Wherever a method is named below, the value is a machine-learned estimate of what it would give, not a calculation or measurement. Some random noise has been added.

The surrogate r2SCAN prediction for the best-site segregation energy of the F interstitial at the boundary between silicon(111) and a film of RhGa (remark: an idealized interface) is -1.5 eV.
Question: For Sc at an interstitial site at the interface of germanium(100) with an overlayer of TiAl2 (relaxed from COD 1528043) (remark: an idealized interface), what is the best-site segregation energy (interface minus semiconductor interior) in surrogate r2SCAN? Answer: about -2.07 eV.
The surrogate r2SCAN number for the energy of segregation (dopant at the optimal interface site minus dopant in the semiconductor) of substitutional Zn on the Si site at the interface of silicon(111) with an overlayer of HfIr3 (remark: an idealized interface) is -1.64 eV.
Within surrogate r2SCAN, the segregation energy for Sc at an interstitial site at the junction of Pt2Ge and silicon(111) (remark: an idealized interface) comes to about -3.26 eV.
For Ge substituting for Si sitting between the potassium film and the silicon(111) surface (remark: an idealized interface), the segregation energy per atom (most stable interface position minus a position inside the semiconductor) at the surrogate r2SCAN level of theory is about -0.4 eV.
Method: surrogate r2SCAN; property: segregation energy (minimum dopant energy over interface sites minus its energy within the semiconductor); structure: an interface between rhodium silicide and SiGe(100) containing the B_i defect (remark: an idealized interface); value: -3.58 eV.
The surrogate r2SCAN prediction for the energy of segregation (dopant at the optimal interface site minus dopant in the semiconductor) of P on the Ge sublattice placed at the tantalum disilicide-on-germanium(110) interface (remark: an idealized interface) is -1.81 eV.
If surrogate r2SCAN is used for an extra Cr atom between lattice sites located at the silicon(110)/Ca5Ge3 boundary (remark: an idealized interface), the resulting segregation energy (final minus initial energy as the dopant leaves the semiconductor interior for the best interface site) is about -1.1 eV.
Turning to substitutional Te on the Si site at the buried interface of pentavanadium trisilicide (relaxed from COD 1539602)-covered SiGe(110) (remark: an idealized interface), the surrogate r2SCAN dopant segregation energy (positive if the dopant prefers the semiconductor interior to every interface site) amounts to -2.3 eV.
Note that the surrogate r2SCAN minimum segregation energy (interface minus semiconductor interior, at the most favourable site) for the Hf_i defect where iron germanide meets germanium(110) (remark: an idealized interface) is about -4.10 eV.
When the Ni interstitial at the junction of vanadium (bcc) and silicon(110) (remark: an idealized interface) is treated with surrogate r2SCAN, the segregation energy (best interface site versus semiconductor bulk, negative values favour pile-up) is about -1.6 eV.
Note that the surrogate r2SCAN interface segregation energy (referenced to the dopant inside the semiconductor, negative if the best interface site attracts it) for the Ni2Ga3/silicon(110) interface with an interstitial O atom (remark: an idealized interface) is -0.9 eV.
What does surrogate r2SCAN give for the interfacial segregation energy (energy at the preferred interface site, taking the semiconductor interior as zero) of the gadolinium monosilicide (FeB type)/germanium(100) interface with a single W interstitial (remark: an idealized interface)? -4.4 eV.
